Formula  Symmetry  Method  Remark  Predicted band gap E_g [eV]
MnNa3Cl6F2  C2/m  ML-HSE06  -  0.2
Hf3UHg2O8  Pbam  ML-HSE06  -  0.5
Sn2BaGeSe4  P2_1/c  ML-HSE06  -  1.4
intermetallic Ca3La2Pd5Rh5  R-3m  ML-HSE06  -  0.0
ZrNH  F-43m  ML-HSE06  -  2.6
intermetallic FrInBi2  C2/c  ML-HSE06 with spin-orbit coupling  -  0.1
CsCu2F4  I41/a  ML-HSE06  -  0.0
intermetallic Ta2Ru4ZnSn  P4/mmm  ML-HSE06  -  0.2
Na3Al3S2O12  Ia-3d  ML-HSE06  -  6.6
C4H14Cl2NO8Sm  P21  ML-HSE06  4f levels left out  6.7
Rb3Fr2IO6  C2/m  ML-HSE06  -  3.2
Ba2Y3Se6  C2/m  ML-HSE06  -  0.0